Machine-learning estimates, not calculations

Calculations on the hexagonal Ta5N6(10-10)/orthorhombic InPO4(011) interface with estimated r²SCAN+rVV10 (remark: this method failed a lab check: work of separation) yield a W_sep of 2.7 J m-2.
With estimated r²SCAN+rVV10, we obtain for Fm-3m Rh(111) on Cmcm ZrTe5(010) a W_sep of 1.4 J m-2.
With estimated r²SCAN+rVV10, we obtain for the β′-TaRu(101)/orthorhombic Te2SO7(010) interface (remark: this method failed a lab check: work of separation) a W_sep of 0.9 J m-2.
With estimated r²SCAN+rVV10, we obtain for P-4m2 AlInP2(100) [zincblende (110)] on P4/nmm SmSF(001) a W_sep of 0.8 J m-2.